Machine-learning estimates, not calculations

Calculations on the La-Ti pair (LaZr–TiZr) in hafnium zirconate (Pc) (an ordered alloy) with estimated DFT-HSE06 yield a pair binding energy ((La_Zr–Ti_Zr)^{••} from La_Zr^{•} + Ti_Zr^{•}, energy cost of separating the pair) of 0.33 eV.

Calculations on the H-Na pair (H_i–Na_i) in magnesium monoxide with ML-estimated DFT-HSE06 yield a pair binding energy ((H_i–Na_i)^{×} from H_i′ + Na_i^{•}, energy cost of separating the pair) of 0.8 eV.